a-TbO₀.₉₁N₀.₃₉ deposited on 4H-SiC
functional: ML-r²SCAN with hybrid band edges
remark: a learned potential made the glass; this method failed a lab check; 4f levels left out
conduction band offset (insulator minus the semiconductor): -0.46 eV

a-Si₀.₈Er₀.₂O₁.₉ deposited on Si
functional: ML-r²SCAN with hybrid band edges
remark: a learned potential made the glass; this method failed a lab check; 4f levels left out
conduction band offset (insulator minus the semiconductor): 2.55 eV

amorphous Ge1O1.22N0.52 on GaN
functional: ML-r²SCAN with hybrid band edges
remark: a learned potential made the glass; this method failed a lab check
conduction band offset (insulator minus the semiconductor): 0.66 eV

a-Y₀.₇Hf₀.₃ON₀.₄₃ deposited on GaSb
functional: ML-r²SCAN with hybrid band edges
remark: a learned potential made the glass; this method failed a lab check
conduction band offset (insulator minus the semiconductor): 1.74 eV

a-Y₀.₈Mg₀.₂O₁.₄ deposited on 1L WS₂
functional: ML-r²SCAN with hybrid band edges
remark: a learned potential made the glass; this method failed a lab check
conduction band offset (insulator minus the semiconductor): 3.11 eV

a-Ho₀.₇Hf₀.₃O₁.₆₅ deposited on GaN
functional: ML-r²SCAN with hybrid band edges
remark: a learned potential made the glass; this method failed a lab check; 4f levels left out
conduction band offset (insulator minus the semiconductor): 1.54 eV

a-Mg₀.₈P₀.₂O₁.₃ deposited on Ge
functional: ML-r²SCAN with hybrid band edges
remark: a learned potential made the glass; this method failed a lab check
conduction band offset (insulator minus the semiconductor): 3.17 eV

a-Pr₀.₇Sr₀.₃O₁.₃₅ deposited on GaN
functional: ML-r²SCAN with hybrid band edges
remark: a learned potential made the glass; this method failed a lab check; 4f levels left out
conduction band offset (insulator minus the semiconductor): 1.35 eV

a-Ho₀.₈Sn₀.₂O₁.₆ deposited on 4H-SiC
functional: ML-r²SCAN with hybrid band edges
remark: a learned potential made the glass; this method failed a lab check; 4f levels left out
conduction band offset (insulator minus the semiconductor): -0.53 eV

a-Mg₀.₈Ti₀.₂O₁.₂ deposited on Si
functional: ML-r²SCAN with hybrid band edges
remark: a learned potential made the glass; this method failed a lab check
conduction band offset (insulator minus the semiconductor): 1.37 eV

amorphous Al0.8B0.2O1.5 on InGaAs2
functional: ML-r²SCAN with hybrid band edges
remark: a learned potential made the glass; this method failed a lab check
conduction band offset (insulator minus the semiconductor): 3.48 eV

amorphous Zr0.6Al0.4O1.8 on SiGe
functional: ML-r²SCAN with hybrid band edges
remark: a learned potential made the glass; this method failed a lab check
conduction band offset (insulator minus the semiconductor): 1.78 eV

a-Y₀.₇Sc₀.₃O₁.₂₉N₀.₁₄ deposited on InGaAs₂
functional: ML-r²SCAN with hybrid band edges
remark: a learned potential made the glass; this method failed a lab check
conduction band offset (insulator minus the semiconductor): 2.48 eV

a-Nb₀.₈Mg₀.₂O₂.₂ deposited on SiGe₃
functional: ML-r²SCAN with hybrid band edges
remark: a learned potential made the glass; this method failed a lab check
conduction band offset (insulator minus the semiconductor): 0.92 eV

a-SiO₀.₄₄N₁.₀₄ deposited on SiGe₃
functional: ML-r²SCAN with hybrid band edges
remark: a learned potential made the glass; this method failed a lab check
conduction band offset (insulator minus the semiconductor): 2.77 eV

a-Y₀.₆Al₀.₄O₁.₅ deposited on Ga₂AsSb
functional: ML-r²SCAN with hybrid band edges
remark: a learned potential made the glass; this method failed a lab check
conduction band offset (insulator minus the semiconductor): 2.53 eV